These calculated values have been blurred a little, so none is exact.

For reference, the approximate HSE06 interfacial segregation energy relative to bulk AlAs for the Cd-for-Al or Cd-for-Ga substitution at the heterointerface of AlAs on (001)-oriented GaAs (1.56×10¹⁴ per cm²) is 0.0 eV.
Approximate HSE06 puts the metastable (+/2+) thermodynamic transition level below the conduction band edge for a complex of a hafnium-for-aluminum substitution and a germanium-for-aluminum substitution in alpha-Al2O3 (R-3c, No. 167) at about 2.4 eV.
In the case of the MgBr2/SnS2 vdW heterojunction (remark: this method failed a lab check: barrier for holes), the hole barrier from the bottom layer into the top layer from approximate r2SCAN+rVV10 with HSE06 band edges is about 0.7 eV.
[approximate r2SCAN] The migration barrier along [1 0 -1] for interstitial zinc (Zn_i) diffusion in diamond-cubic C (Fd-3m, No. 227, neutral charge state) (remark: At the lowest form the closed shell isn't the lowest electronic state; In r2SCAN, at the lowest form, the triplet lies only -0.04 eV from the closed shell before it relaxes, and no path was calculated in it) is 2.0 eV.
Evaluating the hole barrier from the bottom layer into the top layer for the Mo0.75W0.25Te2/MoSTe vdW heterojunction (remark: this method failed a lab check: barrier for holes) with approximate r2SCAN+rVV10 with HSE06 band edges gives about 0.47 eV.
In this work, the migration barrier in the (0 0 1) plane for Mn migration by the interstitial mechanism in AlN (P63mc, wurtzite, charge +2, unpaired electrons: 5) at the approximate HSE06 level is 1.14 eV.
The predicted three-dimensional diffusion barrier (upper limit) for interstitial tungsten (W_i) diffusion in rutile GeO2 (P42/mnm, No. 136, 6+ charge state) (remark: r2SCAN's barrier changed by -0.87 eV from the smaller supercell to the larger, so it may not be converged in the cell's size; In r2SCAN a form with the displaced host atom further from the guest, or the host further rearranged, lies up to 0.9 eV below the lowest compact form), using approximate r2SCAN, is 2.27 eV.
The approximate r2SCAN value of the upper-bound migration barrier for 2D percolation within the (1 0 0) plane for interstitial zirconium (Zr_i) diffusion in θ-Al2O3 (C2/m, No. 12, 4+ charge state) (remark: r2SCAN's barrier changed by +0.51 eV from the smaller supercell to the larger, so it may not be converged in the cell's size; In r2SCAN a form with the displaced host atom further from the guest, or the host further rearranged, lies up to 0.3 eV below the lowest compact form) is about 3.1 eV.
Within approximate r2SCAN, the (2+/3+) thermodynamic transition level above the valence band edge for a complex of a substitutional tellurium atom and a substitutional antimony atom in diamond cubic Si comes to about -0.28 eV.
